These calculated values have been blurred a little, so none is exact

{"compound": "m-HfO2", "system": "S–W complex (SO–WHf)", "method": "approximate HSE06", "remark": "some electrons of S_O–W_Hf(-3) may be the host's own; a level of S_O–W_Hf may be missing", "trap level Et − Ev (-1/-3) [eV]": 5.25}